These calculated values have been blurred a little, so none is exact

When a complex of Hf-site Sr and Zr-site Al (Sr_{Hf}–Al_{Zr}) in monoclinic ordered Hf0.5Zr0.5O2 (Pc, monoclinic) (atomically ordered alloy) is calculated with approximate hybrid DFT (HSE06), the binding energy Eb (positive if bound) for Al_{Zr}′ + Sr_{Hf}′′ → (Al_{Zr}-Sr_{Hf})′′′ is -0.49 eV.
We ran approximate hybrid DFT (HSE06) on a complex of the N vacancy and B-site Mg (V_{N}–Mg_{B}) in h-boron nitride and found that its binding energy Eb (positive if bound) for Mg_{B}′ + V_{N}× → (Mg_{B}-V_{N})′ is 3.74 eV.
When a complex of a native Ga interstitial and O-site S (Ga_{i}–S_{O}) in beta-gallia (C2/m, monoclinic) is calculated with approximate hybrid DFT (HSE06), the binding energy Eb (positive if bound) for neutral pair from neutral constituents is 0.35 eV.
When a complex of H in an interstitial position and the Al vacancy (H_{i}–V_{Al}) in α-aluminium oxide (R-3c, rhombohedral) is calculated with approximate hybrid DFT (HSE06) (remark: v_Al can rearrange into a lower defect), the binding energy Eb (positive if bound) for V_{Al}′ + H_{i}• → (V_{Al}-H_{i})× is 2.61 eV.
When a complex of Hf-site W and Hf-site La (W_{Hf}–La_{Hf}) in m-hafnium dioxide is calculated with approximate hybrid DFT (HSE06), the binding energy Eb (positive if bound) for La_{Hf}′ + W_{Hf}• → (La_{Hf}-W_{Hf})× is 0.37 eV.
When a complex of the S vacancy and S-site O (V_{S}–O_{S}) in tungstenite (tungsten(IV) sulfide) (P63/mmc, hexagonal) is calculated with approximate hybrid DFT (HSE06), the binding energy Eb (positive if bound) for EF at the VBM is 0.07 eV.
When a complex of N-site S and Ga-site In (S_{N}–In_{Ga}) in gallium mononitride is calculated with approximate hybrid DFT (HSE06), the binding energy Eb (positive if bound) for neutral pair from neutral constituents is -0.29 eV.
When a complex of H in an interstitial position and In-site Cd (H_{i}–Cd_{In}) in indium monophosphide is calculated with approximate hybrid DFT (HSE06), the binding energy Eb (positive if bound) for EF at the CBM is 1.24 eV.
When a complex of Te on a lattice site and Se on a lattice site (Te_{Si}–Se_{Si}) in elemental silicon is calculated with approximate hybrid DFT (HSE06), the binding energy Eb (positive if bound) for neutral pair from neutral constituents is 1.49 eV.
When a complex of Al-site Zr and Al-site Zn (Zr_{Al}–Zn_{Al}) in aluminium nitride is calculated with approximate hybrid DFT (HSE06), the binding energy Eb (positive if bound) for EF at midgap is 0.62 eV.
When a complex of Si-site Hf and Si-site As (Hf_{Si}–As_{Si}) in alpha-quartz silicon(IV) oxide is calculated with approximate hybrid DFT (HSE06) (remark: As_Si–Hf_Si(-1) has rearranged away from the named sites; the host may rearrange around As_Si–Hf_Si(-1)), the binding energy Eb (positive if bound) for As_{Si}′ + Hf_{Si}× → (As_{Si}-Hf_{Si})′ is 1.03 eV.